iridium containing dissolved arsenic at 600 kelvin by ML-r²SCAN => free energy of grain boundary segregation -1.13 eV